Estimates, from a fitted model

Columns: ML-estimated highest zone-centre phonon frequency [cm-1]; ML-estimated heat of formation [eV/atom]; ML-estimated Debye temperature [kelvin]
CaO₂ (calcium oxide) = 900, -2.3, 556
CsAg(SbO₃)₂ = 780, -1.5, 331
Pr6Se4N3F = 480, -2.2, 261
PdS0.3O1.7 = 1100, -0.9, 265
Sb₀.₃P₀.₇ = 410, -0.03, 271
NaGePO = 710, -1.1, 338
GdSi₂ (gadolinium silicide) = 410, -0.61, 336
Cu₁₅Si₂₆ (copper silicide) = 430, -0.01, 453
Ni3P2Se8 = 490, -0.28, 189
TiMoAs (titanium molybdenum arsenide) = 330, -0.68, 441
Li₂WCl₆ (lithium tungsten chloride) = 390, -1.5, 211
Mn0.8Ni0.2ZrF6 (Fm-3m) = 660, -3.5, 359
CdCa2F6 = 390, -3.6, 416
Mn₀.₄Fe₀.₆CO₃ = 1400, -1.6, 497
Ca(NiSb₃)₄ = 230, -0.27, 263
Cr₄GeO₈ = 770, -2.3, 651
Ba2ReGaS6 = 440, -1.4, 238
SmOF = 470, -4.2, 395
FeRh2Se2S2 = 360, -0.50, 276
GaAs₀.₉₁P₀.₀₉ = 340, -0.43, 350
ZrPdF₆ (zirconium palladium fluoride) = 630, -3.0, 252
K₂NaCe₀.₀₁In₀.₉₉F₆ = 530, -3.0, 337
CeAuAs₂ (cerium gold arsenide) = 190, -0.9, 228
Sr2Cr1.4Re0.6O6 = 770, -2.7, 492